Estimates, from a fitted model

The material of interest, SnC, has an ML-estimated elastic modulus of 214 GPa.